Machine-learning estimates for real and hypothetical materials.

When GeVZn [I4/mmm] is calculated with ML-r2SCAN, the elastic stiffness C13 is 57 GPa. When NaNbO6Sr3 [R-3c] is calculated with ML-r2SCAN, the vibrational Helmholtz energy A_vib at 200 K is 39.2 meV/atom.